Machine-learning estimates, not calculations

Q: What does estimated hybrid DFT (HSE06) give for the (Mn_i + F_i) complex in Si (silicon)?
A: The E_b (energy cost of separating the pair) for Fermi energy at mid-gap is 0.87 eV.

Q: What does estimated DFT (r2SCAN) give for Ni diffusing interstitially in polar orthorhombic hafnia (q = +3)?
A: The migration barrier is 2.69 eV.